Estimated by a model fitted to DFT

We ran estimated r2SCAN+rVV10 on Pd13Te3(100) (Fd-3m) deposited on Ca4Sb2O(001) (I4/mmm) (remark: this method failed a lab check: work of separation) and found that its ideal work of separation is 1.87 J/m2.

When Fm-3m Co2MnSi(111) on Fm-3m RbF(100) is calculated with estimated r2SCAN+rVV10 (remark: this method failed a lab check: work of separation), the ideal work of separation is 0.48 J/m2.

When NbFeSb(110) (F-43m) deposited on LaInO3(100) (Pnma) is calculated with estimated r2SCAN+rVV10, the ideal work of separation is 2.21 J/m2.

When P63/mmc ZrNi3(0001) on Pm-3m Cu3Au(111) is calculated with estimated r2SCAN+rVV10, the ideal work of separation is 3.9 J/m2.

We ran estimated r2SCAN+rVV10 on BaSiO3(001) (P2_12_12_1) deposited on SnO2(101) (P4_2/mnm) and found that its ideal work of separation is 1.6 J/m2.

We ran estimated r2SCAN+rVV10 on Fm-3m TaC(100) on P4/mmm SrNb4O6(001) and found that its ideal work of separation is 1.25 J/m2.

We ran estimated r2SCAN+rVV10 on the B-terminated HfB2(0001)–Pd(111) interface (remark: this method has passed no lab check, and failed one on pairs that react) and found that its ideal work of separation is 4.58 J/m2.

When Pnma Ni2Si(100) on P4/mmm MnIr(110) is calculated with estimated r2SCAN+rVV10, the ideal work of separation is 4.56 J/m2.

When NiSi(001) (Pnma) deposited on WN(0001) (P-6m2) is calculated with estimated r2SCAN+rVV10, the ideal work of separation is 4.95 J/m2.

We ran estimated r2SCAN+rVV10 on TaS2(0001) (P6_3/mmc) deposited on NiS(10-11) (R3m) and found that its ideal work of separation is 0.5 J/m2.

We ran estimated r2SCAN+rVV10 on LaPb3(111) (Pm-3m) deposited on Ti5Al2C3(0001) (R-3m) and found that its ideal work of separation is 2.73 J/m2.

We ran estimated r2SCAN+rVV10 on ScB12(100) (Fm-3m) deposited on PtGe(001) (Pnma) and found that its ideal work of separation is 2.35 J/m2.

We ran estimated r2SCAN+rVV10 on ZrPtGe(001) (Pnma) deposited on MgSe2(100) (Pa-3) (remark: this method failed a lab check: work of separation) and found that its ideal work of separation is 1.51 J/m2.

We ran estimated r2SCAN+rVV10 on Ni(111) (Fm-3m) deposited on LaPt2(111) (Fd-3m) and found that its ideal work of separation is 3.25 J/m2.

When P-3m1 CaZn2As2(0001) on R-3m RbNdO2(0001) is calculated with estimated r2SCAN+rVV10, the ideal work of separation is 0.42 J/m2.

When ZnAs(100) (Pbca) deposited on KLaO2(10-14) (R-3m) is calculated with estimated r2SCAN+rVV10, the ideal work of separation is 0.55 J/m2.

When Pm-3n Nb3Sn(111) on R-3m Bi(0001) is calculated with estimated r2SCAN+rVV10, the ideal work of separation is 1.86 J/m2.

We ran estimated r2SCAN+rVV10 on CuPN2(110) (I-42d) deposited on Sb2Te3(0001) (R-3m) and found that its ideal work of separation is 0.46 J/m2.

We ran estimated r2SCAN+rVV10 on the Si2N2O(010)–Zn(0001) interface (remark: this method failed its lab check) and found that its ideal work of separation is 1.19 J/m2.

We ran estimated r2SCAN+rVV10 on SrTl(100) (Pm-3m) deposited on HfC(100) (Fm-3m) and found that its ideal work of separation is 1.34 J/m2.

We ran estimated r2SCAN+rVV10 on Y(0001) on TiSi2(001) (C54 structure) (remark: this method has passed no lab check, and failed one on pairs that react) and found that its ideal work of separation is 2.86 J/m2.

When Pm-3n W(110) on P3121 BeF2(10-10) is calculated with estimated r2SCAN+rVV10 (remark: this method failed a lab check: work of separation), the ideal work of separation is 0.97 J/m2.

When La(111) on InTaO4(010) (wolframite structure) is calculated with estimated r2SCAN+rVV10 (remark: this method failed a lab check: a work of adhesion's change between two substrates), the ideal work of separation is 2.77 J/m2.

We ran estimated r2SCAN+rVV10 on I4/m Zr5Te4(110) on P4/mmm NbIr(101) and found that its ideal work of separation is 1.95 J/m2.

We ran estimated r2SCAN+rVV10 on R-3m Sb(0001) on R-3c LaCuO3(01-12) and found that its ideal work of separation is 1.79 J/m2.

We ran estimated r2SCAN+rVV10 on CdAs2(100) (I4_122) deposited on BaMg2Sb2(0001) (P-3m1) and found that its ideal work of separation is 0.83 J/m2.

We ran estimated r2SCAN+rVV10 on SnF4(001) (I4/mmm) deposited on InSe(0001) (R3m) and found that its ideal work of separation is 0.15 J/m2.

When Co2B(101) (I4/mcm) deposited on SiC2N4(110) (Pn-3m) is calculated with estimated r2SCAN+rVV10 (remark: this method failed a lab check: work of separation), the ideal work of separation is 0.59 J/m2.

We ran estimated r2SCAN+rVV10 on Fd-3m TiW(110) [bcc (110)] on Fm-3m NaCl(110) (remark: this method failed a lab check: work of separation) and found that its ideal work of separation is 0.64 J/m2.

We ran estimated r2SCAN+rVV10 on the OsO2(101)–Ga(010) interface (remark: this method has passed no lab check, and failed one on pairs that react) and found that its ideal work of separation is 2.19 J/m2.

When Cc Cu2SiSe3(010) on R-3c LaAlO3(11-20) is calculated with estimated r2SCAN+rVV10, the ideal work of separation is 0.91 J/m2.

We ran estimated r2SCAN+rVV10 on Pbcn Mo2C(101) on P63/mmc Ti2InN(10-10) and found that its ideal work of separation is 2.52 J/m2.